Predictions of a model fitted to DFT for possibly hypothetical materials.

C₆H₅BF₂O₂ (space group Cm, No. 8)
functional: ML-HSE06
predicted band-gap energy: 4.4 eV

Na₂PtS₂ (space group Cmc2₁, No. 36)
functional: ML-r2SCAN
high-frequency relative permittivity: 5.8